ML estimates for possibly hypothetical materials (not simulated directly):

Task: estimate the ML-hybrid DFT (HSE06) result for PuBi2Li3S6 [C2/m].
Answer: estimated E_gap 2.56 eV

Q: What does ML-hybrid DFT (HSE06) give for K16Fe8AlB7O32 [C2]?
A: The estimated E_gap is 3.96 eV.